ML-r2SCAN+rVV10 gives SrGe3Se4 (space group Pm, monoclinic) a maximum phonon gap width Δω_max of 10 cm-1.

ML-r2SCAN predicts that Nb6Zn7 (space group R-3m) has a maximum phonon gap width Δω_max of 0 cm-1.

ML-r2SCAN gives TaBa2O4 (space group Pbam, orthorhombic) a maximum phonon gap width Δω_max of 22 cm-1.

ML-r2SCAN+rVV10 gives B4N3P (space group Pmm2, orthorhombic) a maximum phonon gap width Δω_max of 14 cm-1.

ML-r2SCAN+U+rVV10 predicts that Tc(NH3)2C2O4 (space group C2/c) has a maximum phonon gap width Δω_max of 1406 cm-1.

ML-r2SCAN+rVV10 predicts that Sr2SiSe2S2 (space group P2_1/m, monoclinic) has a maximum phonon gap width Δω_max of 124 cm-1.

ML-r2SCAN predicts that In4BiLiS8 (space group R3m, rhombohedral) has a maximum phonon gap width Δω_max of 10 cm-1.

ML-r2SCAN predicts that GeCuAsO4 (space group P-1) has a maximum phonon gap width Δω_max of 83 cm-1.

ML-r2SCAN+U gives MnAlB3O7 (space group Cmme) a maximum phonon gap width Δω_max of 5 cm-1.

ML-r2SCAN gives Ag2MgSiS4 (space group I222, orthorhombic) a maximum phonon gap width Δω_max of 58 cm-1.

ML-r2SCAN predicts that Nb6Sr6SiO10F20 (space group Pmn2_1, orthorhombic) has a maximum phonon gap width Δω_max of 80 cm-1.

ML-r2SCAN predicts that Sc4La6O15 (space group P1, triclinic) has a maximum phonon gap width Δω_max of 18 cm-1.

ML-r2SCAN+rVV10 gives ZrHg3S2F6 (space group P2_12_12_1, orthorhombic) a maximum phonon gap width Δω_max of 59 cm-1.

ML-r2SCAN gives SrScIrO6 (space group P312) a maximum phonon gap width Δω_max of 56 cm-1.

ML-r2SCAN+rVV10 gives H19C14N11O4 (space group P6_3/m, hexagonal) a maximum phonon gap width Δω_max of 1283 cm-1.

ML-r2SCAN gives Ti3WN6 (space group Pm) a maximum phonon gap width Δω_max of 2 cm-1.

ML-r2SCAN predicts that Sr3C3Te (space group Cc, monoclinic) has a maximum phonon gap width Δω_max of 813 cm-1.

ML-r2SCAN+rVV10 gives OTe2Br6 (space group P-1) a maximum phonon gap width Δω_max of 194 cm-1.

ML-r2SCAN gives Pt2LiC (space group P63/mmc) a maximum phonon gap width Δω_max of 261 cm-1.

ML-r2SCAN+U predicts that InGa2FeO6 (space group P-1) has a maximum phonon gap width Δω_max of 4 cm-1.

ML-r2SCAN+rVV10 gives CdCu2GeTe2P2 (space group Fmm2, orthorhombic) a maximum phonon gap width Δω_max of 61 cm-1.

ML-r2SCAN predicts that NaNpO5C (space group Pmn2_1, orthorhombic) has a maximum phonon gap width Δω_max of 299 cm-1.

ML-r2SCAN+U predicts that La2CuMnO6 (space group P21/c) has a maximum phonon gap width Δω_max of 7 cm-1.

ML-r2SCAN+U predicts that Ca3MgMn2(CO3)6 (space group P-1) has a maximum phonon gap width Δω_max of 287 cm-1.

ML-r2SCAN gives La3SrO4Se3 (space group Cmmm, orthorhombic) a maximum phonon gap width Δω_max of 22 cm-1.

ML-r2SCAN predicts that MgS2O7 (space group P-1, triclinic) has a maximum phonon gap width Δω_max of 222 cm-1.

ML-r2SCAN predicts that Ti2SiP3 (space group P-4m2) has a maximum phonon gap width Δω_max of 4 cm-1.

ML-r2SCAN gives GaRbO2 (space group R-3c, rhombohedral) a maximum phonon gap width Δω_max of 138 cm-1.

ML-r2SCAN predicts that Cd3Te2Pt3Br2O12 (space group P-4m2, tetragonal) has a maximum phonon gap width Δω_max of 47 cm-1.

ML-r2SCAN+U predicts that CoYGe2SeO9 (space group P-31c, trigonal) has a maximum phonon gap width Δω_max of 31 cm-1.

ML-r2SCAN+rVV10 predicts that Rb2NiS2 (space group Immm) has a maximum phonon gap width Δω_max of 48 cm-1.

ML-r2SCAN gives BiFeSe (space group Pbca) a maximum phonon gap width Δω_max of 13 cm-1.